Neither calculated nor measured, every value below is a machine-learned model's estimate of what the named method would find. Some random noise has been added.

Here the work of separation (relaxed separated slabs minus the joined interface, per unit area, with the impurity on its preferred side) for the Rh(111)/antifluorite-type Li2O(111) interface with O at 0.62 monolayer coverage (remark: not checked against measurements) is given by ML-estimated r2SCAN as 0.6 J/m².
The impurity-modified work of separation obtained with ML-estimated r2SCAN+rVV10 for the TiN(001)/PtSi(011) (MnP structure) junction incorporating 5.1e14 atoms/cm² of Mn (remark: this method has passed no lab check, and failed one on pairs that react) is about 3.1 J/m².
For a film of Al(111) on B-ended aluminium diboride-type AlB2(0001) with an amount of C equivalent to 0.62 ML at the interface (remark: this method has passed no lab check, and failed one on pairs that react), we find the ML-estimated r2SCAN+rVV10 relaxed interfacial work of separation to be 1.21 J/m².
Turning to HfO2(101) (tetragonal zirconia structure) covered first with H at 5.9 atoms per nm² and then with Rh(001) (remark: this method failed a lab check: a work of adhesion's change between two substrates), the ML-estimated r2SCAN+rVV10 relaxed separation work (lower of the values for leaving the impurity on the film or on the substrate) amounts to about 1.25 J/m2.
Estimated relaxed work of adhesion for an interface holding O at an areal density of 10.4 nm^-2 between Ag(111) and B-ended TaB2(0001) (aluminium diboride structure) (remark: not checked against measurements) (ML-estimated r2SCAN): 0.9 J/m².
